Estimates for ideal, clean interfaces

We ran ML-estimated r²SCAN+rVV10 on P63/m Nb3S4(10-10) on P4/mbm KAlF4(001) (remark: this method failed a lab check: work of separation) and found that its work of separation is 0.48 J/m².
We ran ML-estimated r²SCAN+rVV10 on cobalt distannide (101)/hexagonal molybdenum ditelluride (0001) (remark: this method failed a lab check: work of separation) and found that its work of separation is 0.38 J/m².
When HfIr$_{3}$(100)/silicon carbide (100) [F$\bar{4}$3m] is calculated with ML-estimated r²SCAN+rVV10 (remark: this method failed a lab check: work of separation), the work of separation is 6.51 J/m².
We ran ML-estimated r²SCAN+rVV10 on Im-3m Nb(110) on Pm-3m HfRu(100) and found that its work of separation is 5.18 J/m².